Estimated by a model fitted to DFT

estimated r2SCAN predicts that Pd(i)(0) in CdTe (zinc-blende) has a migration barrier of 0.41 eV. ML-predicted r2SCAN predicts that Pd hopping via vacancies in CoSi2 (Fm-3m) (fluorite-type, on Si's site, paired with a vacancy of Si) has a long-range migration barrier of 1.78 eV. ML-estimated HSE06 predicts that Be_i [+2] in CaF2 (Fm-3m) (fluorite-type) has a migration barrier of 0.94 eV. ML-estimated HSE06 predicts that Ga-site Re with an adjacent Ga vacancy carrying total charge -4 in Ga2O3 (β-phase) has a migration barrier of 2.42 eV. estimated r2SCAN gives Pd in interstitial configuration, q = +4 in HfO2 (polar orthorhombic) an energy barrier for diffusion (excluding formation) of 3.03 eV. estimated HSE06 predicts that Be atom at an interstitial site in the 0 charge state in AlN (P63mc) (wurtzite) has a rate-limiting migration barrier of 1.4 eV. ML-estimated r2SCAN predicts that Mn migration by the interstitial mechanism in ZnTe (F-43m) (zinc-blende, charge 0) has a rate-limiting migration barrier of 0.45 eV. surrogate r2SCAN predicts that the -4 state of Ba(Ga) diffusing via V(Ga) in GaAs (zinc-blende) has an activation energy for migration of 2.48 eV.